Properties predicted by machine learning for materials that may not exist:

Compound  Symmetry  Functional  Predicted E_gap [eV]
orthorhombic ScReOsB6  Ama2  ML-hybrid DFT (HSE06)  0.0